ML estimates for possibly hypothetical materials (not first-principles results).

With ML-r2SCAN+rVV10, we obtain for a cubic GaP(111)B/tetragonal AgIn₅Se₈(001) junction (remark: this method failed a lab check) a work of separation of 0.90 J/m².
With ML-r2SCAN+rVV10, we obtain for a cubic PrN(100)/cubic Si(100) junction (remark: this method failed a lab check) a work of separation of 1.71 J/m².
Calculations on a zinc-blende ZnTe(110)/rutile RuO₂(100) junction with ML-r2SCAN+rVV10 (remark: this method failed a lab check) yield a work of separation of 0.79 J/m².
With ML-r2SCAN+rVV10, we obtain for a tetragonal MgH₂(100)/trigonal Te(101̄0) junction (remark: this method failed a lab check) a work of separation of 0.27 J/m².
Calculations on R-3m NaYS2(10-14) on I41/amd YSi2(001) with ML-r2SCAN+rVV10 (remark: this method failed a lab check) yield a work of separation of 0.72 J/m².
Calculations on a NaCl-type HoAs(100)/hexagonal SrCuAs(101̄2) junction with ML-r2SCAN+rVV10 (remark: this method failed a lab check) yield a work of separation of 1.12 J/m².
With ML-r2SCAN+rVV10, we obtain for Pmmn Cu3Sn(001) on C2/m In2Si2O7(110) (remark: this method failed a lab check) a work of separation of 0.88 J/m².
With ML-r2SCAN+rVV10, we obtain for P42/nmc HfO2(001) on Cmcm InVO4(011) (remark: this method failed a lab check) a work of separation of 1.33 J/m².